ML estimates for materials that may not exist (not simulated directly)

Q: What does ML-r²SCAN give for orthorhombic Mn5RuZr6 (Immm)?
A: The reflectance (450 nm) is 45.5 %.

Task: estimate the ML-r²SCAN with spin–orbit coupling result for KInAs (P1).
Answer: conduction spin splitting coefficient α 0.2020 eV Å

Task: estimate the ML-r²SCAN result for cubic Co2Cr3Fe10Ga5 (Fm-3m).
Answer: zero point energy 36.3 meV/atom

Task: estimate the ML-r²SCAN result for orthorhombic IrPrSi (Pnma).
Answer: highest plasma frequency 2.96 eV